- monoclinic CoPt5Zn6 (P2/m): ML-DFT-r2SCAN interband ε2 (1.5 eV) 21
- orthorhombic CsSmTe3Zn (Cmcm): ML-r2SCAN+rVV10 vibrational free energy (600 K) -250 meV/atom
- a-SiMgOxNy (Si:Mg = 52:48, O:N = 23:77): ML-r2SCAN with HSE06's shift (remark: a learned potential made the glass; this method failed a lab check) refractive index at 633 nm 1.94
- triclinic Cl18HSe6Tl6 (P1): ML-DFT-HSE06 birefringence 0.14
- monoclinic Bi5Cu2La4 (P2/m): ML-r2SCAN+rVV10 unscreened plasma energy of free electrons 3.0 eV
- KSrGdWO6 (F-43m): ML-r2SCAN shifted to the HSE06 gap estimated onset above band gap 0.40 eV
- a-Nb0.79La0.09P0.07Ca0.05O2.335: ML-r2SCAN+rVV10 (remark: a learned potential made the glass) mean coordination of the cations 5.7
- tetragonal CaGa8Pd4 (P4_2/mnm): ML-DFT-r2SCAN density 7.8 g/cm³
- MgW2O6 (Pmn21): ML-DFT-r2SCAN electron polaron binding 108 meV
- monoclinic Ag2GeSr3Te5 (C2/c): ML-r2SCAN+rVV10 cohesive energy with spin-orbit coupling 3.6 eV/atom
- rhombohedral In2NiO6Si (R3): ML-r2SCAN+U shifted to the HSE06 gap efficiency of an ideal solar cell 0.5 μm thick by direct absorption 0 %
- orthorhombic Ag4Sn4Sr3 (Immm): ML-r2SCAN+rVV10 Poisson ratio 0.30
- cubic AlBi4O8 (F-43m): ML-DFT-r2SCAN zero point energy 53 meV/atom
- trigonal Au6Nb2Ru9Ta (P-31m): ML-DFT-r2SCAN sunlight absorbed by an opaque piece 33 %
- tetragonal ErO4Sc (I4_122): ML-DFT-HSE06 birefringence 0.11
- CaBi2ZrO6 (R3): ML-DFT-r2SCAN hole mass (along c) 10 m_e
- TeSn2As (I-42d): ML-r2SCAN+rVV10 sunlight absorbed by an opaque piece 49 %
- rhombohedral Ga2LaNi4Zn (R-3m): ML-DFT-r2SCAN daylight through a 10 nm film 31 %
- monoclinic ordered CuTe0.5SeS0.5 (Cc): ML-r2SCAN+rVV10 shifted to the HSE06 gap birefringence at 589 nm 0.9
- Y5Si3 (I4/mcm): ML-DFT-r2SCAN lowest plasma frequency 1.7 eV
- rhombohedral Cu3Fe14Si2W (R-3m): ML-DFT-r2SCAN elastic constant (C11) 287 GPa
- triclinic In4O12Sb3 (P1): ML-DFT-HSE06 refractive index 2.1
- orthorhombic InMg2N4P (Pmn2_1), substitutional Fe impurity at the Mg site (Fe_{Mg}): ML-r2SCAN with HSE06 band edges (remark: further charges may be stable) transition level below conduction band (+1/0) 1.4 eV
- rhombohedral CaGePt5 (R-3): ML-DFT-r2SCAN sunlight absorbed by an opaque piece 39 %